ML-r2SCAN+rVV10 predicts that Ir(111) on top of Mo2N(101) (remark: this method failed a lab check) has a work of separation of 4.1 J/m².
ML-r2SCAN+rVV10 gives Os(0001) on MoSi2(001) (molybdenum disilicide structure) (remark: this method failed a lab check) a work of separation of 4.8 J/m².
ML-r2SCAN+rVV10 predicts that Os(0001) on top of LiYF4(112) (remark: this method failed a lab check) has a work of separation of 0.6 J/m².
ML-r2SCAN+rVV10 gives Mo(110) on top of BeAl2O4(101) (remark: this method failed a lab check) a work of separation of 1.8 J/m².
ML-r2SCAN+rVV10 gives RuAl(110) on top of HfSiO4(100) (remark: this method failed a lab check) a work of separation of 1.1 J/m².
ML-r2SCAN+rVV10 predicts that Nb(110) on top of Mo2C(101) (remark: this method failed a lab check) has a work of separation of 4.7 J/m².
ML-r2SCAN+rVV10 predicts that Ti(0001) on top of Ti-terminated Ti2AlC(0001) (remark: this method failed a lab check) has a work of separation of 4.4 J/m².
ML-r2SCAN+rVV10 predicts that Pt3Sn(111) on top of Si-terminated V3Si(111) (remark: this method failed a lab check) has a work of separation of 3.9 J/m².
ML-r2SCAN+rVV10 gives V(110) on top of NbN(110) (remark: this method failed a lab check) a work of separation of 4.8 J/m².
ML-r2SCAN+rVV10 predicts that Na(110) on ZnO(10−10) (wurtzite structure) (remark: this method failed a lab check) has a work of separation of 1.0 J/m².
ML-r2SCAN+rVV10 gives V(110) on top of MoB(112) (remark: this method failed a lab check) a work of separation of 5.3 J/m².
ML-r2SCAN+rVV10 gives Tl(0001) on YAlO3(100) (orthorhombic perovskite structure) (remark: this method failed a lab check) a work of separation of 0.6 J/m².
ML-r2SCAN+rVV10 predicts that Mg(0001) on top of LiTaO3(10−10) (remark: this method failed a lab check) has a work of separation of 0.9 J/m².
ML-r2SCAN+rVV10 predicts that Ru(0001) on top of Mo-terminated SrMoO3(001) (remark: this method failed a lab check) has a work of separation of 2.9 J/m².
ML-r2SCAN+rVV10 gives CuZn(110) on top of TaSi2(10−11) (remark: this method failed a lab check) a work of separation of 2.8 J/m².
ML-r2SCAN+rVV10 gives Al3Sc(111) on top of B-terminated ZrB2(0001) (remark: this method failed a lab check) a work of separation of 4.0 J/m².